Machine-learning estimates for possibly hypothetical materials (not first-principles results):

ML-r2SCAN+rVV10 predicts that Ca3MgBr8 in R-3m, #166 has a predicted E_g (with SOC) of 4.53 eV.
ML-DFT-HSE06 gives Tb6Y3Zr9Ge8Sb4 in P2_1, #4 (remark: 4f levels left out) a predicted E_g (with SOC) of 0.00 eV.
ML-DFT-HSE06 gives SrGeS2 in Pmc2_1, #26 a predicted E_g (with SOC) of 1.36 eV.
ML-DFT-r2SCAN gives Ba2Mg3ZnSn4 in P-4m2, #115 a predicted E_g (with SOC) of 0.00 eV.